1. interface of PbTixGe1−xO3 (x = 0.25) with LaxY1−xScO3 (x = 0.5), strained to La0.5Y0.5ScO3 (001): an ML model of a dielectric-dependent hybrid + SOC (remark: this method failed a lab check) conduction band discontinuity ΔE_c (positive if higher in the second layer) 2.86 eV
2. interface of β-Al0.5In0.25Ga1.25O3 with β-Al1.25In0.5Ga0.25O3, strained to β-Al0.75Ga1.25O3 (−201): an ML model of a dielectric-dependent hybrid + SOC (remark: this method failed a lab check) conduction band discontinuity ΔE_c (positive if higher in the second layer) 0.32 eV
3. interface of LaGaO3 with Sr0.5Pb0.5Sn0.5Ge0.5O3, strained to LaGaO3 (001): an ML model of a dielectric-dependent hybrid + SOC (remark: this method failed a lab check) conduction band discontinuity ΔE_c (positive if higher in the second layer) -2.69 eV
4. interface of PbHfO3 with Y0.5Bi0.5Al0.25Sc0.75O3, strained to LaScO3 (001): an ML model of a dielectric-dependent hybrid + SOC (remark: this method failed a lab check) conduction band discontinuity ΔE_c (positive if higher in the second layer) 0.69 eV
5. KTaO3/SrZr0.75Hf0.25O3 on K0.5Ag0.5TaO3(001): an ML model of a dielectric-dependent hybrid + SOC (remark: this method failed a lab check) conduction band discontinuity ΔE_c (positive if higher in the second layer) 2.00 eV
6. interface of β-Al0.25In0.5Ga1.25O3 with β-(InxGa1−x)2O3 (x = 0.25), strained to β-Ga2O3 (−201): an ML model of a dielectric-dependent hybrid + SOC (remark: this method failed a lab check) conduction band discontinuity ΔE_c (positive if higher in the second layer) -0.13 eV
7. interface of NaTaO3 with SrHfO3, strained to SrZrO3 (001): an ML model of a dielectric-dependent hybrid + SOC (remark: this method failed a lab check) conduction band discontinuity ΔE_c (positive if higher in the second layer) 2.06 eV
8. interface of β-AlxIn1−xGaO3 (x = 0.75) with β-(AlxGa1−x)2O3 (x = 0.25), strained to β-Al1.25In0.5Ga0.25O3 (−201): an ML model of a dielectric-dependent hybrid + SOC (remark: this method failed a lab check) conduction band discontinuity ΔE_c (positive if higher in the second layer) -0.22 eV
9. PbHf0.25Ge0.75O3/SrZr0.25Ti0.75O3 on SrSnO3(001): an ML model of a dielectric-dependent hybrid + SOC (remark: this method failed a lab check) conduction band discontinuity ΔE_c (positive if higher in the second layer) -0.02 eV
10. K0.5Ag0.5TaO3/SrHf0.5Sn0.5O3 on K0.5Ag0.5SbO3(001): an ML model of a dielectric-dependent hybrid + SOC (remark: this method failed a lab check) conduction band discontinuity ΔE_c (positive if higher in the second layer) 2.67 eV
11. interface of Ba0.5Pb0.5Sn0.5Ti0.5O3 with YxBi1−xScO3 (x = 0.5), strained to BiScO3 (001): an ML model of a dielectric-dependent hybrid + SOC (remark: this method failed a lab check) conduction band discontinuity ΔE_c (positive if higher in the second layer) 0.70 eV
12. interface of La0.5Bi0.5Al0.75Sc0.25O3 with LaGaO3, strained to LSAT (001): an ML model of a dielectric-dependent hybrid + SOC (remark: this method failed a lab check) conduction band discontinuity ΔE_c (positive if higher in the second layer) 1.17 eV
13. BaZrO3/PbZr0.5Ti0.5O3 on Sr0.5Pb0.5Zr0.25Hf0.75O3(001): an ML model of a dielectric-dependent hybrid + SOC (remark: this method failed a lab check) conduction band discontinuity ΔE_c (positive if higher in the second layer) -0.96 eV
14. interface of NaNbxSb1−xO3 (x = 0.75) with KNbO3, strained to Ba0.5Sr0.5TiO3 (001): an ML model of a dielectric-dependent hybrid + SOC (remark: this method failed a lab check) conduction band discontinuity ΔE_c (positive if higher in the second layer) -0.40 eV
15. interface of β-Ga2O3 with β-(InxGa1−x)2O3 (x = 0.25), strained to β-Ga2O3 (001): an ML model of a dielectric-dependent hybrid + SOC (remark: this method failed a lab check) conduction band discontinuity ΔE_c (positive if higher in the second layer) -0.34 eV
16. Ba0.5Ca0.5Zr0.75Sn0.25O3/SrSnO3 on BaSn0.5Ge0.5O3(001): an ML model of a dielectric-dependent hybrid + SOC (remark: this method failed a lab check) conduction band discontinuity ΔE_c (positive if higher in the second layer) -1.74 eV